These calculated values have been blurred a little, so none is exact

approximate HSE06 gives a Lu–Ta defect pair (Lu(Hf)–Ta(Hf)) in monoclinic HfO₂ in P2₁/c an ε(−/2−) − Ev of 6.05 eV.